Estimates for ideal, clean interfaces

Calculations on a P6$_3$/mmc TiSe (10-10)/P-3m1 Pr$_2$O$_3$ (0001) stack with surrogate r2SCAN+rVV10 (remark: this method failed a lab check: work of separation) yield an ideal work of separation of 0.88 J/m2.